In place of calculations or measurements, all entries below give a machine-learned model's estimate of what the named method would yield. Some random noise has been added.

According to ML-predicted HSE06, the complex binding energy (positive if bound) for neutral pair from neutral constituents for the Cr–Ga complex (Cr_i–Ga_Zn) in zinc-blende ZnS equals 0.4 eV.
With the ML-predicted r2SCAN functional, the dopant segregation energy (positive if the dopant prefers the semiconductor interior to every interface site) for a single W interstitial at the plane of contact between PdGe (MnP type) and Ge(100) (remark: an idealized interface) works out to -2.5 eV.
Estimated binding energy of the complex (energy cost of separating the pair) for neutral defects for the zinc–calcium complex (Zn_i–Ca_Ge) in zinc-blende Si0.5Ge0.5 (F-43m, an ordered alloy) (ML-predicted HSE06): 3.2 eV.
For Nb(110) on Ta$_2$C(01-11) with C impurities at 1.1e15 cm⁻² trapped beneath the film (remark: not checked against measurements), we find the ML-predicted r2SCAN work of separation (relaxed, with the impurity staying on whichever surface gives the lower energy) to be 3.36 J m-2.
Result for the sulfur interstitial paired with zirconium at the boron position in cubic BAs, ML-predicted HSE06 level, pairing energy for neutral pair from neutral constituents (isolated defects minus complex): 3.09 eV.
Within the ML-predicted HSE06 approximation, the binding energy (positive if they attract) (between neutral defects) for Hf on Ge's site next to interstitial Li in diamond-cubic Ge (Fd-3m) takes the value about 1.03 eV.
Question: For one Sc atom in an interstitial position attached to the In3V complex in diamond cubic elemental silicon (#227) (remark: all defects neutral), what is the stepwise interstitial binding energy in ML-predicted HSE06? Answer: 1.46 eV.
The entry for Sc-site Cd paired with Sc-site Mg in C-type scandium(III) oxide records the ML-predicted HSE06 complex binding energy (neutral pair from neutral constituents, positive means attraction) as about 0.5 eV.
Entry for Mo at an interstitial site at the buried interface of Cu$_3$Se$_2$-covered Si(110) (remark: an idealized interface): ML-predicted r2SCAN dopant segregation energy (best interface site relative to the semiconductor interior, negative if the interface is preferred) = about -1.9 eV.
The ML-predicted r2SCAN prediction for the impurity-modified work of separation of Co(0001) bonded to baddeleyite-type HfO$_2$(111) with Cl at a dose of 1.4e15 cm^-2 in between (remark: not checked against measurements) is about 0.4 J m-2.
Within ML-predicted HSE06, the binding energy of the complex (neutral pair from neutral constituents, energy cost of separating the pair) for interstitial Al next to interstitial Zn in Si2N2O (Cmc21) comes to about 2.2 eV.
The value we adopt for the ML-predicted r2SCAN relaxed work of separation of the Mg(0001)/V-terminated V$_3$Si(001) junction incorporating an amount of Cl equivalent to 0.67 ML (remark: not checked against measurements) is 0.42 J m-2.
Q: What is the ML-predicted HSE06 E_bind (neutral defects, positive means attraction) for the palladium-oxygen pair (Pd_i–O_N) in gallium nitride? A: about 1.9 eV.
Checked the ML-predicted r2SCAN+rVV10 relaxed separation work (lower of the values for leaving the impurity on the film or on the substrate) for NiAl(110) on Si-terminated Ti$_3$SiC$_2$(0001) with 13.4 atoms/nm² of O between them (remark: this method has passed no lab check, and failed one on pairs that react) and got 1.31 J m-2.
